## Ba2Ca2Sn3O10 [I4/mmm]
ML-DFT (r2SCAN) results
ε_ion: 21.9

## orthorhombic SrCoO2 [Pnma]
ML-DFT (r2SCAN) results
ε_ion: 7.8